Estimates, from a fitted model

For each compound: ML-estimated C44 [GPa]; ML-estimated bulk modulus [GPa]
Zr<sub>2</sub>Tm<sub>2</sub>O<sub>7</sub> is 92 169
Ga<sub>2</sub>Ni<sub>0.31</sub>S<sub>0.69</sub> is 36.7 71
K3LiCr2O8 is 13.3 29.5
TlCa<sub>3</sub>Br<sub>7</sub> is 8.7 17.9
FeSb is 66 84
PdNb is 106 198
Fe<sub>4</sub>Sr<sub>3</sub>Te<sub>6</sub>S is 20.0 38.7
V<sub>2</sub>K<sub>3</sub>F<sub>13</sub> is 7.2 16.1
Ni<sub>5</sub>Si<sub>3</sub> is 67 189
Zn<sub>3</sub>Al<sub>2</sub>Si<sub>4</sub>O<sub>14</sub> is 72 167
MoC (P-6m2) is 273 357
V<sub>0.94</sub>Cr<sub>0.06</sub> is 33.6 170
F<sub>2</sub> (P6<sub>3</sub>/mmc) is 1.35 3.87
CdLiN<sub>3</sub>O<sub>6</sub> is 17.5 34.3
Co<sub>0.2</sub>Hg<sub>0.8</sub>O is 11.3 69
Cd<sub>4</sub>SF<sub>6</sub> is 23.1 77
SmPd₂Co₂B is 54 157
Zn<sub>2</sub>Sr<sub>4</sub>SiO<sub>8</sub> is 48.3 97
Cr<sub>3</sub>Cl is 44.3 86
Al<sub>18</sub>Mn<sub>2</sub>In<sub>3</sub> is 41.3 80
ScTiMo is 32.2 104
Eu0.8Cu0.2S is 27.9 65
V<sub>0.47</sub>Mo<sub>0.53</sub> is 52 217
Rh<sub>2</sub>HoB<sub>2</sub>C is 37.7 208
WIn<sub>3</sub>N<sub>5</sub> is 71 155
Y<sub>0.1</sub>Zr<sub>0.9</sub>Ge<sub>2</sub> is 75 114
TlAgS2 is 18.8 45.5
Hg<sub>2</sub>Ba<sub>3</sub>I<sub>10</sub> is 7.2 17.8
Fe<sub>0.02</sub>Ni<sub>0.98</sub> is 131 191
Fe<sub>3.3</sub>Sn<sub>0.94</sub>Mg<sub>0.06</sub> is 54 114
B2HoNNi2 is 74 205